Surrogate-model predictions

ML-r2SCAN predicts that interstitial S atoms [+2] in tetragonal ZrO2 has a hopping barrier for long-range diffusion of 1.27 eV. ML-estimated HSE06 predicts that the Ag_Si substitutional defect paired with the Ag-on-Si substitution at nearest-neighbour distance in diamond cubic Si (space group Fd-3m) has a fixed-charge binding energy (q = -1) of 1.82 eV. ML-estimated HSE06 predicts that the Al_Sc-Be_Sc pair in cubic Sc2O3 (space group Ia-3) has a charge-conserving binding energy for Al_Sc(0) + Be_Sc(+1) → Al_Sc–Be_Sc(+1) of 0.71 eV. surrogate HSE06 predicts that Ta on Ga's site next to Ta on Ga's site in crystalline InGaZnO4, with Ga and Zn ordered in rows has a binding energy of the pair in charge state +4 of -0.92 eV. ML-r2SCAN predicts that Fe_i^0 in GaN (space group P63mc) (wurtzite) has a kinetic barrier to long-range diffusion of 1 eV. ML-predicted HSE06 gives a N_O substitution next to Se at an O site in wurtzite ZnO (remark: shallow levels aren't counted) a ε(0/-1) − E_V of 1.63 eV. estimated HSE06 predicts that beryllium substituting for hafnium paired with magnesium substituting for hafnium in monoclinic HfO2 (space group P21/c) (remark: shallow levels aren't counted) has a thermodynamic +1/0 level above the valence band of 0.56 eV. ML-HSE06 predicts that a nearest-neighbor pair of a Na interstitial and In substituting for Ti in rutile TiO2 (remark: shallow levels aren't counted) has a +1/0 transition level relative to the CBM (downward) of 3.07 eV. surrogate HSE06 gives the B_Si-Pd_C pair in 3C-SiC (remark: shallow levels aren't counted) a (+2/+1) level measured from the valence band maximum of 0.23 eV. ML-r2SCAN gives Zn interstitial [0] in β-Ga2O3 a hopping barrier for long-range diffusion of 0.44 eV. estimated HSE06 gives a nearest-neighbor pair of a Cu interstitial and F replacing an O atom in α-quartz SiO2 a stabilization energy of the pair in F_O(+1) + Cu_i(+1) → F_O–Cu_i(+2) of -1.06 eV. ML-predicted HSE06 gives a complex of a F atom occupying a Te site and an I atom occupying a Te site in zinc-blende CdTe (space group F-43m) (remark: shallow levels aren't counted) an energy of the +2/0 transition above the valence band top of 1.14 eV.